Values estimated by a neural network for real and hypothetical materials

We ran ML-r²SCAN+rVV10 on amorphous Si78Fe22 oxide (remark: a learned potential made the glass) and found that its energy of formation ΔE_f is -2.8 eV/atom.